Surrogate-model predictions

Zr(0001)/rock salt-type ZrC(001) was studied in surrogate r²SCAN+rVV10 (remark: this method has passed no lab check, and failed one on pairs that react), where its work of separation equals 3.04 J/m².
I41/a CaWO4(001) on Fm-3m MnS(100) was studied in surrogate r²SCAN+rVV10, where its work of separation equals 0.89 J/m².
Fm-3m Au(110) on I4/mcm V5Si3(100) was studied in surrogate r²SCAN+rVV10, where its work of separation equals 3.72 J/m².
a SrPd5(11-21) (P6/mmm)/Nb3Pt(110) (Pm-3n) stack was studied in surrogate r²SCAN+rVV10, where its work of separation equals 4.1 J/m².